Machine-learning estimates, not calculations

Compound & Method & Remark & Work of separation [J/m²] \\
\hline
orthorhombic perovskite SrNbO$_{3}$(100) covered by Pu2C3-type Y$_{2}$C$_{3}$(110) & estimated r2SCAN+rVV10 & - & 1.7 \\
orthorhombic CsS(011) covered by monoclinic Ni$_{3}$Sn$_{4}$(100) & estimated r2SCAN+rVV10 & this method failed a lab check: work of separation & 1.03 \\